Surrogate-model predictions

We ran ML-predicted r²SCAN+rVV10 on the cubic ZrO2(110)/tetragonal PtS(101) interface and found that its work of separation is 0.7 J/m².

When the hexagonal Hf5Si3(10-10)/hexagonal NbAu2(10-10) interface is calculated with ML-predicted r²SCAN+rVV10, the work of separation is 4.4 J/m².